Compound & Space group & System & Functional & E_m [eV] \\
\hline
Cd4 Se1 Te3 & P-43m, No. 215 & Se_{i} migration, path: the easiest & ML-r2SCAN+rVV10 on a learned potential's paths & 0.52 \\
Ag2 Sn1 Te3 & Cmc21, No. 36 & Ag_{i} migration, ion charge: 1, path: the easiest & ML-HSE06 on a learned potential's paths & 0.17 \\
Ge1 Se4 W1 & P-6m2, No. 187 & Se_{i} migration, path: the easiest & ML-HSE06 on a learned potential's paths & 0.32 \\
La2 O12 Y5 & C2, No. 5 & Y vacancy migration, ion charge: 3, path: the easiest & ML-r2SCAN+U on a learned potential's paths & 2.34 \\
H1 In1 O5 S1 & C2/c, No. 15 & S vacancy migration, ion charge: 2, path: the easiest & ML-r2SCAN on a learned potential's paths & 2.20 \\
Ag3 Li2 S9 Se2 Ta3 & Cc, No. 9 & Ta_{i} migration, ion charge: 2, path: the easiest & ML-r2SCAN+rVV10 on a learned potential's paths & 1.44 \\
CsErO2 & P63/mmc & O migration by the vacancy mechanism, charge: -2, path: the easiest & ML-HSE06 on a learned potential's paths & 1.08 \\
Bi1 Cs1 N1 & C2/m, No. 12 & N vacancy migration, path: the easiest & ML-r2SCAN on a learned potential's paths & 1.06 \\
CuTiO3 (copper(II) titanate) & R-3, No. 148 & O vacancy migration, ion charge: -2, path: the easiest & ML-HSE06 on a learned potential's paths & 0.62 \\
Y2Mo3O12 & Pba2 & Y migration by the vacancy mechanism, charge: 2, path: the easiest & ML-r2SCAN on a learned potential's paths & 2.26 \\
Al1 Ga1 Rb2 Sn4 & Cc, No. 9 & Al_{i} migration, ion charge: 1, path: the easiest & ML-HSE06 on a learned potential's paths & 0.48 \\
Hf3 La4 O12 & R-3, No. 148 & La_{i} migration, ion charge: 2, path: the easiest & ML-HSE06 on a learned potential's paths & 1.61 \\
Ga2 Ge1 Pt8 & C2/m, No. 12 & Pt_{i} migration, path: the easiest & ML-r2SCAN on a learned potential's paths & 0.73 \\
AlN (aluminium nitride) & P63mc, No. 186 & N vacancy migration, ion charge: -3, path: the easiest & ML-r2SCAN on a learned potential's paths & 3.15 \\
Ba1 Hg1 Te3 Y1 & Cmcm, No. 63 & Hg_{i} migration, ion charge: 1, path: the easiest & ML-HSE06 on a learned potential's paths & 0.47 \\
ZrSi2-type hafnium digermanide & - & Ge vacancy migration, path: the easiest & ML-r2SCAN on a learned potential's paths & 0.26 \\